Properties predicted by machine learning for real and hypothetical materials:

We ran ML-r2SCAN+rVV10 on a neutral vacant sulfur site (VS) in NaS₂Sb (space group R3̄m, #166) (in the sulfur-rich limit) and found that its defect formation energy is 2.08 eV.

We ran ML-r2SCAN on a neutral vacant beryllium site (VBe) in Be₂MnY (space group Cmcm, #63) (in the beryllium-rich limit) and found that its defect formation energy is 1.41 eV.

When a neutral vacant oxygen site (VO) in MoNiO₆Pb₂ (space group C2/c, #15) (in the oxygen-rich limit) is calculated with ML-r2SCAN, the defect formation energy is 3.95 eV.

When a neutral vacant potassium site (Va_K) in C₂H₅KN₃O₄VS (space group P1̄, #2) (in the potassium-rich limit) is calculated with ML-r2SCAN+rVV10, the defect formation energy is 4.88 eV.

We ran ML-r2SCAN on a neutral N vacancy in Sc18Si6N23 (space group Pmmm) (N-rich) and found that its defect formation energy is 3.37 eV.

When a neutral vacant nitrogen site (VN) in GeMo₂N₄ (space group Pnma, #62) (in the nitrogen-rich limit) is calculated with ML-r2SCAN, the defect formation energy is 1.52 eV.

When a neutral O vacancy in Ge5As6O25 (space group P1) (O-rich) is calculated with ML-r2SCAN, the defect formation energy is 1.82 eV.

We ran ML-r2SCAN on a neutral vacant carbon site (VC) in C₂CoHf₄ (space group Cmcm, #63) (in the carbon-rich limit) and found that its defect formation energy is 2.68 eV.

We ran ML-r2SCAN on a neutral vacant antimony site (VSb) in Al₂CuFe₇Sb₂Ti₄ (space group C2/c, #15) (in the antimony-rich limit) and found that its defect formation energy is 3.06 eV.

When a neutral vacant sulfur site (VS) in Bi₂Pt₃S₂ (space group I2₁3, #199) (in the sulfur-rich limit) is calculated with ML-r2SCAN, the defect formation energy is 1.85 eV.

We ran ML-r2SCAN on a neutral vacant iron site (VFe) in As₂CoFeZr₄ (space group Pm, #6) (in the iron-rich limit) and found that its defect formation energy is 0.88 eV.

When a neutral vacant nitrogen site (VN) in Hf₃LiN₄ (space group R3̄m, #166) (in the nitrogen-rich limit) is calculated with ML-r2SCAN, the defect formation energy is 4.00 eV.